Estimates, from a fitted model

Columns: ML-estimated Young's modulus [GPa]; ML-estimated bulk modulus B [GPa]
Hf2Mg: 113, 80
Dy0.667Yb0.667Lu0.667Si1.25Ge0.75O7 (C2/m, monoclinic): 188, 151
Mo5SrCo2 intermetallic: 167, 164
CrAl2 intermetallic: 161, 110
strontium gallium cobalt oxide SrGa2Co2O7: 116, 104
Tb0.94Dy0.06 intermetallic: 56, 39.5
NbN2: 486, 337
indium nickel oxide In0.01Ni0.99O: 228, 189